Ga₀.₂₅In₀.₇₅As/InP, strained to InP (110); ML-HSE06 + spin-orbit coupling (remark: this method failed a lab check); CBO (InP relative to In₀.₇₅Ga₀.₂₅As): 0.37 eV
tetragonal Ti₂KOTe₂ [P4/mmm, #123]; ML-r²SCAN+rVV10, from the Fermi surface; mean plasma frequency: 1.60 eV
hexagonal Ag₂Cu₂Ga₄Zn₇ [P6₃/mmc, #194]; ML-r²SCAN; Drude plasma energy ħΩ_p: 5.96 eV
monoclinic MgNaK₃Cl₆ [P2₁, #4]; ML-r²SCAN+rVV10; average electron effective mass: 0.45 m₀
K3SmSb2O6 [P-3m1], (0001) surface, from the bulk band edges; ML-r²SCAN (remark: 4f levels left out); valence band maximum below the vacuum level: 3.78 eV
Rb2AgNbS4 [Fddd], Ba on Rb's site, in the growth that favours it most; ML-r²SCAN+rVV10 with HSE06 band edges (remark: further charges may be stable); defect formation energy at mid-gap: 0.85 eV
tetragonal PdRuTi₂P₂ [I-42d, #122]; ML-r²SCAN; rigidity modulus: 74 GPa
tetragonal TaRhSr₂O₆ [I4/m, #87], Rh-site vanadium; ML-HSE (remark: further charges may be stable); (0/+1) defect level above the top of the valence band: 1.30 eV